Properties predicted by machine learning for possibly hypothetical materials (not simulated directly).

ML-r²SCAN with HSE06's shift predicts that amorphous Ge0.09Sb0.19Te0.19Se0.53 (remark: a learned potential made the glass; this method failed a lab check) has a predicted Tauc band gap of 1.21 eV.
ML-r²SCAN with HSE06's shift gives amorphous Ge0.03Te0.73Se0.24 (remark: a learned potential made the glass; this method failed a lab check) a predicted Tauc band gap of 0.59 eV.
ML-r²SCAN with HSE06's shift gives amorphous Ta0.76Ga0.2Al0.04O2.26 (remark: a learned potential made the glass; this method failed a lab check) a predicted Tauc band gap of 4.77 eV.
ML-r²SCAN with HSE06's shift gives amorphous Si0.14Se0.86 (remark: a learned potential made the glass; this method failed a lab check) a predicted Tauc band gap of 1.63 eV.
ML-r²SCAN with HSE06's shift gives amorphous hafnium scandium silicon aluminum oxynitride (Sc/(Hf+Sc+Si+Al) = 0.23, Si/(Hf+Sc+Si+Al) = 0.2, Al/(Hf+Sc+Si+Al) = 0.04, N/(N+O) = 0.5) (remark: a learned potential made the glass; this method failed a lab check) a predicted Tauc band gap of 3.55 eV.
ML-r²SCAN with HSE06's shift gives amorphous Hf0.82Zr0.11Si0.07O2 (remark: a learned potential made the glass; this method failed a lab check) a predicted Tauc band gap of 5.44 eV.
ML-r²SCAN with HSE06's shift predicts that amorphous Ag0.3As0.39S0.31 (remark: a learned potential made the glass; this method failed a lab check) has a predicted Tauc band gap of 0.81 eV.
ML-r²SCAN with HSE06's shift gives amorphous silicon hafnium oxynitride (Hf/(Si+Hf) = 0.2, N/(N+O) = 0.33) (remark: a learned potential made the glass; this method failed a lab check) a predicted Tauc band gap of 4.49 eV.
ML-r²SCAN with HSE06's shift predicts that amorphous Hf61Fe39 oxide (remark: a learned potential made the glass; this method failed a lab check) has a predicted Tauc band gap of 4.25 eV.
ML-r²SCAN with HSE06's shift predicts that amorphous Hf45W36Si19 oxynitride with 15% N (remark: a learned potential made the glass; this method failed a lab check) has a predicted Tauc band gap of 3.73 eV.
ML-r²SCAN with HSE06's shift predicts that amorphous Ga0.18In0.05Te0.77 (remark: a learned potential made the glass; this method failed a lab check) has a predicted Tauc band gap of 0.70 eV.
ML-r²SCAN with HSE06's shift predicts that amorphous Ta71Nb24Ti5 oxide (remark: a learned potential made the glass; this method failed a lab check) has a predicted Tauc band gap of 4.38 eV.